Estimates, from a fitted model

# ML-estimated Debye temperature [K]; ML-estimated highest Γ-point phonon frequency [cm⁻¹]
Al<sub>0.1</sub>N<sub>1.9</sub> | 170 2605
Pt<sub>0.86</sub>Ru<sub>0.14</sub> | 260 201
CoAg | 280 231
Ca<sub>4</sub>MgC<sub>2</sub>N<sub>6</sub> | 440 1931
Hf0.89Zr0.11N0.97O0.01 | 440 548
TbMn<sub>2</sub>Ge<sub>2</sub> | 340 278
Lu2CoRuO6 | 370 651
Mn0.8645Co2Si0.93Sn0.0455 | 510 333